Surrogate-model predictions

## diamond cubic Si (space group Fd-3m, #227), Fe interstitial defect neighboring an O substitutional (Fe(i)–O(Si))
estimated HSE06 results
remark: shallow levels aren't counted
(+/0) defect level above the top of the valence band: 0.41 eV

## ZrO2 (space group P21/c), Fe migration by the interstitial mechanism, monoclinic, charge +2
surrogate HSE06 results
migration barrier: 2.97 eV

## ordered crystalline InGaZnO4 (space group P2/m, #10), Ta diffusing interstitially, net charge +4
estimated r2SCAN results
migration barrier: 1.43 eV

## BN (space group F-43m, #216), O interstitial defect neighboring B-site Y (O(i)–Y(B))
ML-predicted HSE06 results
pair binding energy ((Y(B)–O(i))[+] from Y(B)[+] + O(i)[0], positive = bound): 1.27 eV

## 3C-GaP, Ga-site B neighboring Ga-site Ag (BGa–AgGa)
ML-predicted HSE06 results
pair binding energy (Fermi level in the middle of the gap, positive = bound): 0.16 eV

## zircon-type HfSiO4, H interstitial defect neighboring a C interstitial defect (H(i)–C(i))
surrogate HSE06 results
remark: shallow levels aren't counted
(-/3-) defect level above the top of the valence band: 6.17 eV

## alpha-GaN, Ga interstitial neighboring Ga-site C (Ga(i)–C(Ga))
ML-predicted HSE06 results
remark: shallow levels aren't counted
(2+/+) defect level above the top of the valence band: 2.48 eV

## β-Ga2O3 (space group C2/m, #12), O-site Se neighboring Ga-site Fe (SeO–FeGa)
ML-estimated HSE06 results
remark: shallow levels aren't counted
(4+/2+) defect level above the top of the valence band: 0.7 eV

## tetragonal SrTiO3 (space group I4/mcm), Be on Ti's site next to a vacancy of Sr
surrogate HSE06 results
remark: shallow levels aren't counted
(2-/4-) defect level above the top of the valence band: 1.14 eV

## zircon (ZrSiO4), Fe interstitial defect neighboring Zr-site Y (Fe(i)–Y(Zr))
ML-HSE06 results
pair binding energy (neutral pair from neutral constituents, positive = bound): 4.57 eV

## zinc-blende GaAs (space group F-43m), Sn on Ga's site next to interstitial Fe
ML-estimated HSE06 results
remark: shallow levels aren't counted
(2+/+) defect level above the top of the valence band: 0.38 eV

## alpha-quartz GeO2 (space group P3121, #152), O interstitial neighboring a Ni interstitial defect (O(i)–Ni(i))
ML-estimated HSE06 results
remark: shallow levels aren't counted
(-/2-) defect level above the top of the valence band: 4.61 eV

## 2H-MoS2, Na interstitial defect neighboring a H interstitial defect (Na(i)–H(i))
estimated HSE06 results
remark: shallow levels aren't counted
(2+/0) defect level above the top of the valence band: 0.49 eV

## diamond-cubic C (space group Fd-3m, #227), Al diffusing interstitially, singly negative
surrogate HSE06 results
migration barrier: 3.22 eV

## β-Si3N4 (space group P63/m, #176), Si vacancy neighboring Si-site La (VSi–LaSi)
estimated HSE06 results
pair binding energy (neutral pair from neutral constituents, positive = bound): 3.19 eV

## Al2O3 (space group R-3c), Sb migration by the vacancy mechanism, corundum, on Al's site, paired with a vacancy of Al, charge -3
estimated r2SCAN results
migration barrier: 2.54 eV